# A fitted model's guesses for real and hypothetical materials

We ran ML-DFT-HSE06 on cubic Mg16S15Te (space group I-43m) and found that its electronic dielectric constant is 3.85. When BL PtSe is calculated with ML-r2SCAN+rVV10 (remark: this method failed a lab check), the separation work is 0.582 J/m². We ran ML-DFT-HSE06 on nickel replacing aluminum (Ni_Al) in tetragonal Al3CuP2Se2 (space group P-4m2) (remark: further charges may be stable) and found that its E(0/-1) - E_VBM is 0.42 eV. We ran ML-DFT-r2SCAN on monoclinic Ag8Al4Zn (space group C2/m) and found that its predicted energy gap is 0.00 eV. We ran ML-r2SCAN+rVV10 on TiW(110) (Fd-3m) [bcc (110)]/CaCO3(10-14) (R-3c) (remark: this method failed a lab check) and found that its interface separation energy is 1.16 J/m². We ran ML-DFT-r2SCAN on tetragonal GaIn2W (space group P4/mmm) and found that its ΔE_f is 0.26 eV atom⁻¹. When an YZn(110) (Pm-3m) contact to Sb2S3(100) (Pnma) is calculated with ML-r2SCAN+rVV10 with HSE06 band edges (remark: this method failed a lab check), the n-type barrier height is 0.48 eV. When an antimony-on-vanadium antisite (Sb_V) in orthorhombic O5SbV (space group P2_12_12_1) is calculated with ML-r2SCAN with HSE06 band edges (remark: further charges may be stable), the E(+1/0) - E_VBM is 1.26 eV. We ran ML-DFT-HSE06 on orthorhombic Cd3In2O12Si3 (space group Ibam) and found that its predicted energy gap is 3.74 eV. When hexagonal BiK3 (space group P6_3/mmc) is calculated with ML-r2SCAN+rVV10 (remark: without LO-TO splitting), the top zone-centre optical mode is 127 cm-1. When β-Ga2O3/β-Al1.5Ga0.5O3 on β-Al0.75Ga1.25O3(010) is calculated with an ML model of a dielectric-dependent hybrid+SOC (remark: this method failed a lab check), the valence band offset ΔE_v (positive if lower in β-Al1.5Ga0.5O3) is 0.13 eV. We ran ML-HSE06+SOC on GaAs0.125P0.875/ZnTe on GaAs(001) (remark: this method failed a lab check) and found that its conduction band offset ΔE_c (positive if lower in GaAs0.125P0.875) is 0.49 eV.